Estimated by a model fitted to DFT

With surrogate r²SCAN+rVV10, we obtain for Im-3m Nb(100) deposited on Im-3m Li(100) a work of separation of 1.65 J/m².
With surrogate r²SCAN+rVV10, we obtain for Pm-3m RuAl(110) on Fm-3m PtSn2(110) a work of separation of 2.59 J/m².
Calculations on Fm-3m Co(110) deposited on Fm-3m Au(111) with surrogate r²SCAN+rVV10 yield a work of separation of 3.2 J/m².
Calculations on P2₁3 PtAl(110) deposited on P4/mmm TiAl(110) with surrogate r²SCAN+rVV10 yield a work of separation of 3.36 J/m².
With surrogate r²SCAN+rVV10, we obtain for Pm-3m PdCu₃(110) deposited on Fm-3m Co₂FeAl(100) a work of separation of 3.3 J/m².
Calculations on I4₁md TaAs(103) deposited on Fd-3m ZrW₂(110) with surrogate r²SCAN+rVV10 yield a work of separation of 3.65 J/m².
With surrogate r²SCAN+rVV10, we obtain for Pm-3m MgAg(100) deposited on Fm-3m PrN(100) (remark: this method failed a lab check: work of separation) a work of separation of 1.12 J/m².
Calculations on Fm-3m ThN(100) deposited on Fddd TiGe₂(001) with surrogate r²SCAN+rVV10 yield a work of separation of 2.1 J/m².
Calculations on P-3m1 Co₂AlSi₂(0001) deposited on Fm-3m PtIn₂(111) with surrogate r²SCAN+rVV10 yield a work of separation of 1.72 J/m².
With surrogate r²SCAN+rVV10, we obtain for Pmn2₁ Cu₂ZnSiS₄(010) deposited on Fd-3m Ge(111) a work of separation of 0.92 J/m².
With surrogate r²SCAN+rVV10, we obtain for Cmcm CrB(111) deposited on P4/nmm PbClF(001) (remark: this method failed a lab check: work of separation) a work of separation of 0.54 J/m².
With surrogate r²SCAN+rVV10, we obtain for Pm-3m FeCo(110) on P63/mmc Ru(10-11) a work of separation of 5.01 J/m².
Calculations on Fm-3m Rh(100) deposited on Pm-3m Ba₃SnO(110) with surrogate r²SCAN+rVV10 yield a work of separation of 2.13 J/m².
With surrogate r²SCAN+rVV10, we obtain for P6₃/mcm Zr₅Al₃C(10-11) deposited on P6₃/mcm Sc₅Ge₃(10-11) a work of separation of 3.23 J/m².
Calculations on the Au(111)/bismite-structured Bi₂O₃(−101) interface with surrogate r²SCAN+rVV10 (remark: this method failed a lab check: a work of adhesion's change between two substrates) yield a work of separation of 0.76 J/m².
Calculations on Cmcm Y₃Ge₄(001) deposited on P6₃/mmc Er(10-10) with surrogate r²SCAN+rVV10 yield a work of separation of 2.74 J/m².